Estimates for ideal, clean interfaces

Formula; Functional; Remark; Result
YSi(111) [Cmcm]/Ti3Al(10-10) [P63/mmc] interface; ML-estimated r2SCAN+rVV10; -; separation work 3 J m-2
Pm-3n Nb3Ge(100) on Pm-3n Nb3Sn(110); ML-estimated r2SCAN+rVV10; -; separation work 4.8 J m-2
Im-3m V(110) on R-3m KLaO2(0001); ML-estimated r2SCAN+rVV10; this method failed a lab check: work of separation; separation work 0.4 J m-2
TiN(100) [Fm-3m]/ScPt3(110) [Pm-3m] interface; ML-estimated r2SCAN+rVV10; -; separation work 2.6 J m-2
Cu3Sn(001) [Pmmn]/SrZnF4(101) [I41/a] interface; ML-estimated r2SCAN+rVV10; this method failed a lab check: work of separation; separation work 0.7 J m-2
Fm-3m SnTe(111) on F-43m GaAs(111)B; ML-estimated r2SCAN+rVV10; -; separation work 0.9 J m-2
TbMg(111) [Pm-3m]/NaYS2(0001) [R-3m] interface; ML-estimated r2SCAN+rVV10; this method failed a lab check: work of separation; separation work 0.9 J m-2
Cu(001) on top of Nb-terminated NbB2(0001); ML-estimated r2SCAN+rVV10; this method has passed no lab check, and failed one on pairs that react; ideal work of separation (W_sep) 4.5 J m-2
P63/mmc CrSb(0001) on Fm-3m Cu(100); ML-estimated r2SCAN+rVV10; -; separation work 2.1 J m-2
Sm2O2Te(101) [I4/mmm]/InN(10-10) [P63mc] interface; ML-estimated r2SCAN+rVV10; -; separation work 1.3 J m-2
Pm-3m Ni3Ge(100) on P-1 CaGe2O5(100); ML-estimated r2SCAN+rVV10; this method failed a lab check: work of separation; separation work 1.8 J m-2
F-43m ZnS(111)A on Fm-3m Mg2Si(111); ML-estimated r2SCAN+rVV10; -; separation work 1.1 J m-2
HfO2(111) [P21/c]/Pr2O2Te(101) [I4/mmm] interface; ML-estimated r2SCAN+rVV10; -; separation work 0.8 J m-2
Zr9S2(101) [I41/amd]/GaPO4(10-10) [P3121] interface; ML-estimated r2SCAN+rVV10; this method failed a lab check: work of separation; separation work 2.2 J m-2
NbRu(111) [P4/mmm]/AlGaN2(100) [Pmc21] [wurtzite (11-20)] interface; ML-estimated r2SCAN+rVV10; this method failed a lab check: work of separation; separation work 3.4 J m-2
TmTl(110) [Pm-3m]/NiB(111) [Cmcm] interface; ML-estimated r2SCAN+rVV10; -; separation work 2.8 J m-2
NiB(111) [Cmcm]/VNi3(112) [I4/mmm] interface; ML-estimated r2SCAN+rVV10; -; separation work 4.5 J m-2
InS(010) [Pnnm]/Sr2PdO3(101) [Immm] interface; ML-estimated r2SCAN+rVV10; -; separation work 0.7 J m-2
Cmcm YSi(111) on P3121 Te(10-10); ML-estimated r2SCAN+rVV10; this method failed a lab check: work of separation; separation work 1.4 J m-2
Cu(110) [Fm-3m]/BaNb7O9(001) [P4/mmm] interface; ML-estimated r2SCAN+rVV10; -; separation work 1.4 J m-2
BaGeF6(10-10) [R-3m]/CaO(100) [Fm-3m] interface; ML-estimated r2SCAN+rVV10; -; separation work 0.3 J m-2
W2C(010) [Pbcn]/FePd(101) [P4/mmm] interface; ML-estimated r2SCAN+rVV10; -; separation work 4 J m-2
MoP(10-10) [P-6m2]/BaSe3(001) [P-421m] interface; ML-estimated r2SCAN+rVV10; this method failed a lab check: work of separation; separation work 1 J m-2
PtSi(011) [Pnma]/ThIr5(10-10) [P6/mmm] interface; ML-estimated r2SCAN+rVV10; -; separation work 3.4 J m-2
KLaO2(10-14) [R-3m]/GaP(100) [F-43m] interface; ML-estimated r2SCAN+rVV10; -; separation work 1.3 J m-2
Cr3C(001) [Pnma]/NbB2(11-20) [P6/mmm] interface; ML-estimated r2SCAN+rVV10; -; separation work 5.9 J m-2
Be(0001) on top of VB(111); ML-estimated r2SCAN+rVV10; this method has passed no lab check, and failed one on pairs that react; ideal work of separation (W_sep) 4.3 J m-2
CaHBr(001) [P4/nmm]/MoS2(0001) [P63/mmc] interface; ML-estimated r2SCAN+rVV10; -; separation work 0.2 J m-2
TiW(111) [Fd-3m] [bcc (111)]/LaCuO3(01-12) [R-3c] interface; ML-estimated r2SCAN+rVV10; -; separation work 8.2 J m-2
V3Ge(111) [Pm-3n]/Ca3SiO(110) [Pnma] interface; ML-estimated r2SCAN+rVV10; this method failed a lab check: work of separation; separation work 1.8 J m-2
CuAu3(110) [Pm-3m]/ZrRh3(110) [Pm-3m] interface; ML-estimated r2SCAN+rVV10; -; separation work 4.2 J m-2
I4/mcm Ni2B(101) on P-421c Pd4Se(100); ML-estimated r2SCAN+rVV10; -; separation work 3.7 J m-2